Machine-learning estimates, not calculations

Compound  Space group  Case  Functional  Result
alpha-quartz SiO2  P3221  H interstitial and one Li atom in an interstitial position on neighbouring sites  surrogate HSE06  binding energy (positive if they attract) (H_i(+1) + Li_i(+1) → H_i–Li_i(+2)) -1.15 eV
monoclinic HfO2  P21/c  nearest-neighbor pair of Sr in place of one Hf atom and Si substituting for O  surrogate HSE06  binding energy (positive if they attract) (between neutral defects) 5.22 eV